WNa4Se4S (space group Pna21) (T/K = 300) was studied in ML-r2SCAN, where its median heat-carrier MFP equals 13 nm.
SrAlO4B (space group Ccc2) (T/K = 300) was studied in ML-r2SCAN, where its median heat-carrier MFP equals 15 nm.